At the ML-DFT-r2SCAN level, tetragonal Ca2Cu4Sn3Ge in P-4m2 shows a cohesive energy with spin-orbit coupling of 3.56 eV/atom.
At the ML-DFT-r2SCAN level, BaRhAu11 in I4/mmm shows a cohesive energy with spin-orbit coupling of 3.78 eV/atom.
At the ML-DFT-r2SCAN level, rhombohedral Nb6FeSb24Rh in R-3 shows a cohesive energy with spin-orbit coupling of 3.56 eV/atom.
According to ML-r2SCAN+rVV10, tetragonal Y5ZnTe4 in I4/mmm has a cohesive energy with spin-orbit coupling of 4.52 eV/atom.
At the ML-DFT-r2SCAN level, cubic Li2MgReO6 in Fm-3m shows a cohesive energy with spin-orbit coupling of 4.96 eV/atom.
At the ML-DFT-r2SCAN level, orthorhombic MgRhIn2 in Cmcm shows a cohesive energy with spin-orbit coupling of 3.25 eV/atom.
According to ML-DFT-r2SCAN, monoclinic Y2Pu3HfMnSi2B6 in Cm has a cohesive energy with spin-orbit coupling of 5.54 eV/atom.
According to ML-DFT-r2SCAN, trigonal Zn2Ga2Sn2Sb2Rh in P3m1 has a cohesive energy with spin-orbit coupling of 2.87 eV/atom.